Estimated by a model fitted to DFT

α-quartz SiO2, silver-carbon pair (Ag_Si–C_Si) | ML-estimated HSE (remark: shallow levels aren't counted) | transition level above valence band (-2/-3) 4.47 eV
baddeleyite-type HfO2, copper-oxygen pair (Cu_i–O_i) | ML-predicted HSE | binding energy (positive if they attract) (between neutral defects) 3.91 eV
diamond-cubic Ge (Fd-3m), As on Ge's site next to interstitial Mn | estimated HSE | binding energy (positive if they attract) (As_Ge(+1) + Mn_i(0) → As_Ge–Mn_i(+1)) 0.14 eV
hexagonal La2O3 (P-3m1), lithium-hydrogen pair (Li_La–H_i) | ML-estimated HSE | binding energy (positive if they attract) (Li_La(-2) + H_i(-1) → Li_La–H_i(-3)) -0.01 eV
MgO (Fm-3m), titanium-titanium pair (Ti_Mg–Ti_Mg) | ML-HSE (remark: shallow levels aren't counted) | transition level above valence band (+3/+2) 2.56 eV
zinc-blende InP, copper interstitial migration, q = +2 | ML-r²SCAN | migration barrier 0.83 eV
wurtzite AlN, arsenic-lithium pair (As_Al–Li_Al) | ML-predicted HSE | binding energy (positive if they attract) (As_Al(+2) + Li_Al(-2) → As_Al–Li_Al(0)) 2.36 eV
cubic GaAs, carbon-tantalum pair (C_As–Ta_Ga) | ML-HSE | binding energy (positive if they attract) (C_As(-1) + Ta_Ga(0) → C_As–Ta_Ga(-1)) 0.12 eV